Approximate values: calculated results with some random noise added.

Within the approximate r²SCAN approximation, the E_bind for Si_{Hf} (q = -2) + Zr_{Hf} (q = 0) -> (Si_{Hf}-Zr_{Hf}) (q = -2) (> 0 is attractive) for the (Zr_{Hf} + Si_{Hf}) complex in HfO2 (hafnium oxide) (Pca2_1, #29) takes the value about -0.42 eV.
This section concerns the (V_{Sn} + V_{O}) complex in α-tin monoxide, whose E_bind for n-type limit, E_F = E_c (> 0 is attractive) in approximate HSE is about 1.09 eV.
Using approximate PBE0, we find that the E_bind for O_{N} (q = +1) + N_{i} (q = +1) -> (O_{N}-N_{i}) (q = +2) (> 0 is attractive) for O on N's site next to interstitial N in wurtzite AlN (P63mc) (remark: O_N–N_i(+2) is lower with its parts further apart; the host may rearrange around O_N–N_i(+2)) is -1.33 eV.
Our approximate PBE0 estimate of the E_bind for Al_{Zr} (q = -1) + Si_{Hf} (q = -2) -> (Al_{Zr}-Si_{Hf}) (q = -3) (> 0 is attractive) for the (Si_{Hf} + Al_{Zr}) complex in ordered Hf0.5Zr0.5O2 (Pc, #7, alloy in an ordered configuration) (remark: some electrons of Al_Zr–Si_Hf(-3) may be the host's own; some electrons of Si_Hf(-2) may be the host's own) is 0.33 eV.
Our approximate r²SCAN estimate of the E_bind for Al_{Ga} (q = 0) + Zn_{Ga} (q = 0) -> (Al_{Ga}-Zn_{Ga}) (q = 0) (> 0 is attractive) for Al on Ga's site next to Zn on Ga's site in InGaZnO4 (P2/m, an ordered alloy) is about 0.50 eV.
System: the (H_{i} + V_{O}) complex in alpha-quartz germanium dioxide (remark: v_O–H_i(+3) may not be converged); functional: approximate HSE; E_bind for Fermi level at the host's own trapped hole's level (> 0 is attractive): -0.7 eV.
Within approximate r²SCAN, the E_bind for Sr_{Hf} (q = -2) + W_{Hf} (q = 0) -> (Sr_{Hf}-W_{Hf}) (q = -2) (> 0 is attractive) for the (W_{Hf} + Sr_{Hf}) complex in ordered Hf0.5Zr0.5O2 (Pc, #7, alloy in an ordered configuration) comes to 0.22 eV.
